Estimated by a model fitted to DFT

We ran surrogate HSE06 on the 1NN complex of Cl at an interstitial site with the Lu_Zr substitutional defect in monoclinic ZrO2 (remark: shallow levels aren't counted) and found that its transition level above valence band (+1/0) is 0.75 eV.